Machine-learning estimates, not calculations

magnesium(101̄1) (P6₃/mmc)/tin(100) (I4₁/amd) interface
functional: ML-r2SCAN+rVV10
ideal work of separation: 1.34 J m⁻²

Sc₃InN(110) (Pm3̄m)/TmAu(111) (Pm3̄m) interface
functional: ML-r2SCAN+rVV10
ideal work of separation: 2.47 J m⁻²

trinickel phosphide (100) (I4̄)/SrHg(100) (Pm3̄m) interface
functional: ML-r2SCAN+rVV10
ideal work of separation: 2.44 J m⁻²

P-421c Pd4Se(100) on I41/amd TiO2(112)
functional: ML-r2SCAN+rVV10
remark: this method failed a lab check: work of separation
ideal work of separation: 1.16 J m⁻²

zirconium diboride (0001) (P6/mmm)/cobalt aluminate (111) (Fd3̄m) interface
functional: ML-r2SCAN+rVV10
remark: this method failed a lab check: work of separation
ideal work of separation: 2.54 J m⁻²

palladium monosilicide (011) covered by silver(001)
functional: ML-r2SCAN+rVV10
remark: this method has passed no lab check, and failed one on pairs that react
ideal work of separation: 2.19 J m⁻²

silicon(100) (Fd3̄m)/AgScSe₂(101̄4) (P3̄m1) interface
functional: ML-r2SCAN+rVV10
ideal work of separation: 1.76 J m⁻²

osmium dioxide (101) covered by tantalum(110)
functional: ML-r2SCAN+rVV10
remark: this method has passed no lab check, and failed one on pairs that react
ideal work of separation: 4.96 J m⁻²

LaRh₂(100) (Fd3̄m)/CoPt(101) (P4/mmm) interface
functional: ML-r2SCAN+rVV10
ideal work of separation: 3.22 J m⁻²

P21/c Ca3WO6(001) on I4/mcm AgAuF4(100)
functional: ML-r2SCAN+rVV10
ideal work of separation: 1.72 J m⁻²

Sc₃InN(100) (Pm3̄m)/Nb₂Se₃(101̄) (P2₁/m) interface
functional: ML-r2SCAN+rVV10
ideal work of separation: 1.66 J m⁻²

P6/mmm YbSi2(11-20) on R-3m PdCoO2(01-15)
functional: ML-r2SCAN+rVV10
ideal work of separation: 3.11 J m⁻²